Estimated by a model fitted to DFT

When Ni3N(0001) on a KTaO3(110) substrate is calculated with estimated r²SCAN+rVV10 (remark: this method failed a lab check: work of separation), the work of interfacial separation is 1.38 J/m2.